Machine-learning estimates, not calculations

estimated HSE06 predicts that substitutional As on the Ga sublattice beside Al substituting for In in crystalline InGaZnO4, with Ga and Zn ordered in rows (remark: shallow levels aren't counted) has a transition level above valence band (+2/0) of 2.7 eV.
ML-HSE06 predicts that Hf substituting for Zn paired with an O interstitial in zinc-blende ZnTe (remark: shallow levels aren't counted) has a +2/0 ionization level above the VBM of 1.44 eV.
ML-HSE06 predicts that As on N's site next to Ge on B's site in cubic BN (remark: shallow levels aren't counted) has a ε(+1/-1) − E_V of 4.93 eV.
ML-predicted HSE06 gives the 1NN complex of a single Ta atom replacing Al with interstitial Be in corundum (Al2O3) (remark: shallow levels aren't counted) a transition level above valence band (-2/-3) of 8.09 eV.
ML-predicted HSE06 gives a vacancy left by a missing Si atom and the Cu_C substitutional defect side by side in 4H-SiC (remark: shallow levels aren't counted) a 0/-1 ionization level above the VBM of 1.26 eV.
surrogate HSE06 predicts that the nearest-neighbour pair of the Li_i defect and substitutional C on the N site in beta-Si3N4 (P63/m) (remark: shallow levels aren't counted) has a 0/-2 ionization level above the VBM of 5.36 eV.
ML-HSE06 predicts that a carbon atom occupying a scandium site next to a lithium interstitial in cubic Sc2O3 (Ia-3) (remark: shallow levels aren't counted) has a transition level above valence band (+2/0) of 3.9 eV.
ML-HSE06 gives the first-neighbour pair formed by one K atom in place of a host Zn atom and N at a site normally held by O in wurtzite ZnO (remark: shallow levels aren't counted) a transition level above valence band (+3/+2) of 0.47 eV.
ML-estimated HSE06 predicts that the Cu_Ga substitutional defect next to one N atom in an interstitial position in wurtzite GaN (P63mc) (remark: shallow levels aren't counted) has a transition level above valence band (+1/0) of 1.19 eV.
ML-predicted HSE06 predicts that a complex of N in place of one As atom and a Na atom occupying a B site in zinc-blende BAs (remark: shallow levels aren't counted) has a thermodynamic charge transition level (-1/-2) from the valence band of 1.11 eV.
estimated HSE06 predicts that the Pt-on-Si substitution with Co at an interstitial site as its nearest neighbour in diamond cubic Si (Fd-3m) (remark: shallow levels aren't counted) has a +1/0 ionization level above the VBM of 0.48 eV.
estimated HSE06 predicts that a nearest-neighbor pair of a F interstitial and interstitial F in ZB InP (remark: shallow levels aren't counted) has a position of the 0/-2 level above the VBM of 0.92 eV.
ML-estimated HSE06 predicts that a K interstitial beside Be substituting for Al in wurtzite AlN (remark: shallow levels aren't counted) has a position of the +1/0 level above the VBM of 0.46 eV.
ML-predicted HSE06 gives a complex of C on the Te sublattice and an empty Cd lattice site at nearest-neighbour separation in zinc-blende CdTe (remark: shallow levels aren't counted) a ε(-2/-3) above the valence band maximum of 1.29 eV.
ML-HSE06 predicts that Cu on Be's site next to Ta on Be's site in wurtzite BeO (remark: shallow levels aren't counted) has a thermodynamic charge transition level (+2/+1) from the valence band of 3.67 eV.
surrogate HSE06 predicts that Mg on the Hf sublattice immediately neighbouring As at a site normally held by Hf in monoclinic HfO2 (P21/c) (remark: shallow levels aren't counted) has a ε(-1/-3) − E_V of 3.69 eV.
surrogate HSE06 predicts that Be on La's site next to Mg on La's site in rhombohedral LaAlO3 (remark: shallow levels aren't counted) has a ε(+2/+1) − E_V of 0.3 eV.
ML-estimated HSE06 predicts that a complex of one K atom in an interstitial position and substitutional S on the Ge site at nearest-neighbour separation in alpha-Ge (remark: shallow levels aren't counted) has a (+1/0) level measured from the valence band maximum of 0.74 eV.
ML-estimated HSE06 predicts that a magnesium atom occupying a gallium site paired with a Na_i interstitial in monoclinic Ga2O3 (remark: shallow levels aren't counted) has a thermodynamic +1/0 level above the valence band of 0.44 eV.
ML-estimated HSE06 gives O on Si's site next to S on O's site in Si2N2O (Cmc21) (remark: shallow levels aren't counted) a +2/+1 level, VBM-referenced of 0.71 eV.
ML-predicted HSE predicts that Be on C's site next to interstitial vanadium (V, which isn't a vacancy) in C (Fd-3m) (remark: shallow levels aren't counted) has an acceptor level (0/−1) above Ev of 3.32 eV.
estimated HSE06 predicts that Se occupying one O site and one N atom in an interstitial position on neighbouring sites in hafnon (HfSiO4) (remark: shallow levels aren't counted) has a 0/-1 level, VBM-referenced of 3.37 eV.
ML-HSE06 predicts that the Be_Si-Ca_Si pair in low quartz (SiO2) (remark: shallow levels aren't counted) has a transition level above valence band (0/-1) of 2.67 eV.
estimated HSE06 gives one Sr atom in place of a host Si atom paired with P occupying one Si site at nearest-neighbour distance in zircon-type ZrSiO4 (remark: shallow levels aren't counted) a -1/-3 level, VBM-referenced of 6.03 eV.